Estimates from a network trained on simulations (not first-principles results)

BaTe$_{3}$O$_{8}$ [#15] by ML-r²SCAN -> mean LO phonon frequency ω$_{LO}$ 48 meV
Sc$_{4}$H$_{9}$As$_{9}$O$_{5}$ [#2] by ML-r²SCAN+SOC -> conduction-band spin-splitting constant α 0.000 eV Å
Cu5ScS4 [Immm] by ML-r²SCAN -> energy offset of the second conduction band from the first 0.4 eV
amorphous SiAlO$_{x}$N$_{y}$ (Si:Al = 65:35, O:N = 74:26) by ML-r²SCAN+rVV10 (remark: a learned potential made the glass) -> mean cation coordination number 4.1